All values below are estimates from a machine-learned model of what the named method would give, not calculations or measurements. Some random noise has been added.

Turning to the Cu(111)/aluminium diboride-type MgB2(10-11) junction incorporating 1.3e15 atoms/cm² of B (remark: this method has passed no lab check, and failed one on pairs that react), the ML-r2SCAN+rVV10 relaxed adhesion energy (work per area to split the interface, minimized over which surface keeps the impurity) amounts to 2.6 J/m².
Question: For the Pt(111)-on-Ga-ended Ti2GaC(0001) (211 MAX structure) interface carrying 10.6 O atoms per square nanometre (remark: not checked against measurements), what is the relaxed work of separation in ML-r2SCAN? Answer: 2.1 J/m².
The relaxed separation energy per unit area that ML-r2SCAN+rVV10 assigns to Ru(0001) bonded to HfO2(001) (tetragonal zirconia structure) with a sheet density of 1.3e15 O atoms per cm² in between (remark: this method failed a lab check: a work of adhesion's change between two substrates) is about 0.36 J/m².
ML-r2SCAN impurity-modified work of separation for Au(111) on rutile-type RuO2(100) with Cr impurities at 3.1e14 cm⁻² where the two meet (remark: not checked against measurements): 0.50 J/m2.
For a system consisting of the NiAl(110)-on-K-ended cubic perovskite-type KMgF3(001) interface carrying 5.3 atoms of N per square nanometre (remark: this method failed a lab check: a work of adhesion's change between two substrates), the ML-r2SCAN+rVV10 work of adhesion (energy per area to part the interface into relaxed surfaces, leaving the impurity where the energy is lower) is 0.5 J/m².
With the ML-r2SCAN functional, the relaxed film-substrate work of separation for TiSi(001) (FeB structure) coated with Al3Sc(111), with O at a dose of 8.5e14 cm^-2 at the boundary (remark: not checked against measurements) works out to 0.7 J/m².
With ML-r2SCAN, the relaxed separation energy per unit area for an overlayer of Ru(0001) on baryte-type BaSO4(100) with N at an areal density of 8.4 nm^-2 at the buried interface (remark: not checked against measurements) is about 0.1 J/m2.
The ML-r2SCAN value of the work of separation for an overlayer of RuAl(110) on β-gallia-type Al2O3(100) with Cl at a coverage of 0.56 ML at the buried interface (remark: not checked against measurements) is 0.01 J/m2.
